Formula & Symmetry & Case & Theory & Remark & Result \\
\hline
AcAg & Pm-3m & (111) surface & an ML model of the study of adsorption in HSE06 (starting from r2SCAN+rVV10's structures) & - & H adsorption energy (HSE06) -0.63 eV \\
BiPaV$_2$O$_8$ & I-4m2 & (101) surface & ML-DFT (r2SCAN) & - & work function Φ 3.93 eV \\
VRhNi$_2$ & Cmcm & (001) surface & ML-DFT (r2SCAN) & - & H adsorption energy (r2SCAN) -0.88 eV \\
Y3Si5 on CdZnTe2(110) & - & - & ML-r2SCAN with HSE06 band edges & this method failed a lab check & electron injection barrier 0.43 eV \\
GdSbI$_6$ & C2 & - & ML-hybrid DFT (HSE06) & - & predicted bandgap energy 3.06 eV \\
Fm-3m Pt(100) on I4/mmm La2O2Te(103) & - & - & ML-r2SCAN+rVV10 with HSE06 band edges & this method failed a lab check & electron injection barrier 1.85 eV \\
cubic ZrN (100) contact to orthorhombic AgCuS (010) & - & - & ML-r2SCAN+rVV10 with HSE06 band edges & this method failed a lab check & electron injection barrier 0.45 eV \\
RbMgBr3 & P63/mmc & - & ML-hybrid DFT (HSE06) & - & predicted bandgap energy 5.18 eV \\
interface of InAlP (In content 50%) with GaAsP (P content 18.75%), coherently strained to (001)-oriented GaAs & - & - & ML-HSE06 + SOC & this method failed a lab check & valence band offset of In$_{0.5}$Al$_{0.5}$P with respect to GaAs$_{0.8125}$P$_{0.1875}$ -0.71 eV \\
LaScTeO$_6$ & P-31c & - & ML-r2SCAN+rVV10 & - & isotopically pure average lattice thermal conductivity at 300 K (r2SCAN, BTE) 5.9 W/mK \\
Zr$_6$Ge$_2$B & P-62m & - & ML-DFT (r2SCAN) & - & bulk elastic modulus 129 GPa \\
PuTlCd$_3$S$_3$O$_{10}$ & C2/m & temperature: 300 & ML-DFT (r2SCAN) & - & isotopically pure average lattice thermal conductivity at 300 K (r2SCAN, BTE) 0.79 W/mK \\